# Machine-learning estimates

tetragonal SnO2 (100)/orthorhombic Na2PtO2 (011) interface by ML-r2SCAN+rVV10 (remark: this method failed a lab check) -> work of separation (WoS) 0.85 J/m2
Cu2HfGa (P6_3/mmc, hexagonal) by ML-r2SCAN -> K0 149 GPa
InGaSi2Te2 (P-1, triclinic) by ML-r2SCAN+rVV10 -> heat of formation -0.19 eV atom⁻¹
Y2PdSb2 (R3m) by ML-r2SCAN -> intrinsic resistivity at 300 K 63 uOhm cm
CsRbV2Pb2Cl12 (P-1) by ML-r2SCAN+U -> heat of formation -1.64 eV atom⁻¹
In(101) on BaSO4(001) (baryte structure) by ML-r2SCAN+rVV10 with HSE06 band edges -> barrier height ΦBn 3.70 eV
a-Te-Se-Ge-Sb (33 at.% Se, 19 at.% Ge and 6 at.% Sb, balance Te) by ML-r2SCAN+rVV10 (remark: a learned potential made the glass) -> modulus of elasticity in tension 17.5 GPa
Cs4TaNb3O12 (R3, rhombohedral), W substituting for Nb by ML-r2SCAN with HSE06 band edges (remark: further charges may be stable) -> (+/0) donor level above the valence band 3.89 eV
Cu2O(SO4) (C2/c), (100) surface by ML-r2SCAN -> E_vac − E_VBM 7.10 eV
cubic La2Zr2O7 (110)/tetragonal ZnAl2Te4 (100) interface by ML-r2SCAN+rVV10 (remark: this method failed a lab check) -> work of separation (WoS) 0.22 J/m2
Hf3SiTe8 (I-42m), (102) surface by ML-r2SCAN+rVV10 -> γ_surf 0.38 J/m2
cubic LaRh2 (100) on top of TiO2 (101) [I4_1/amd] by ML-r2SCAN+rVV10 with HSE06 band edges (remark: this method failed a lab check) -> barrier height ΦBn 0.12 eV
Rh (001) deposited on Ti-terminated Ti2AlC (0001) by ML-r2SCAN+rVV10 (remark: this method failed a lab check) -> interfacial cleavage energy 6.44 J/m2
amorphous SiO2/HfO2 with a mixed-oxide dipole layer (50% Ag, 50% Dy) by ML-r2SCAN (remark: a learned potential made the glass; this method failed a lab check; the HfO2 is largely crystalline) -> ΔVT -0.835 V
cubic Na2Se (111)/orthorhombic Ba2ZnSb2 (010) interface by ML-r2SCAN+rVV10 (remark: this method failed a lab check) -> work of separation (WoS) 0.47 J/m2
Ba0.5Ca0.5Zr0.5Hf0.5O3/KTa0.25Nb0.75O3 heterojunction on KTaO3(001) by an ML model of a dielectric-dependent hybrid with spin–orbit coupling (remark: this method failed a lab check) -> barrier height for electrons going from the first layer to the second layer -2.44 eV
La3Ga2CrO9 (P-3m1), (01-12) surface by ML-r2SCAN+U -> E_vac − E_VBM 5.07 eV
Y4MgN5(121) surface (I4/m, tetragonal) by an ML model of the study of adsorption in HSE06+D4 (starting from r2SCAN's structures) -> adsorption energy ΔE_H calculated with HSE06+D4 -2.18 eV
Cu2HfSn (Fm-3m, cubic) by ML-PBEsol with spin–orbit coupling -> intrinsic resistivity at 300 K 24.9 uOhm cm
NbSb(10-1) surface (P2/m, monoclinic) by ML-r2SCAN -> γ_surf 0.93 J/m2
amorphous Ir74Te26 oxide by ML-r2SCAN+rVV10 (remark: a learned potential made the glass) -> dens. 7.42 g/cm3
Sr2IrZn7 (P-4m2, tetragonal) by ML-r2SCAN -> Drude plasma frequency 4.68 eV
Sc (Im-3m), dilute Ag solute by ML-r2SCAN -> ΔH_sol (elemental solute reference) -0.27 eV
TaC (100)/single-layer BiOI junction by ML-r2SCAN+rVV10 -> Wad (unrelaxed) 0.48 J/m2
Ti2Zn (P4/mmm) by ML-r2SCAN+rVV10 -> estimated bandgap 0.00 eV
monolayer MoSi2N4 on Ga(010) by ML-r2SCAN+rVV10 with HSE06 band edges (remark: this method failed a lab check) -> barrier height ΦBn 0.79 eV
SnO2 (P42/mnm), Zn on Sn's site by ML-PBE0 (remark: further charges may be stable) -> (0/-) acceptor level above the valence band 1.28 eV
NaSbO3/K0.5Ag0.5NbO3 heterojunction on SrHf0.25Ti0.75O3(001) by an ML model of a dielectric-dependent hybrid with spin–orbit coupling (remark: this method failed a lab check) -> barrier height for electrons going from the first layer to the second layer 0.70 eV
β-In0.5Ga1.5O3/β-Al0.25In0.5Ga1.25O3 heterojunction on β-Al0.75Ga1.25O3(001) by an ML model of a dielectric-dependent hybrid with spin–orbit coupling (remark: this method failed a lab check) -> barrier height for holes going from the first layer to the second layer -0.07 eV
Sn2SeS3 (Cm, monoclinic), Si substituting for Sn by ML-r2SCAN+rVV10 with HSE06 band edges (remark: further charges may be stable) -> (0/-) acceptor level above the valence band 2.10 eV
La4O5Te (I-4m2), interstitial La by ML-r2SCAN with HSE06 band edges (remark: further charges may be stable) -> (+/0) donor level above the valence band 2.19 eV
LaMn4B4 (P4_2/n, tetragonal) by ML-r2SCAN -> Drude plasma frequency 1.45 eV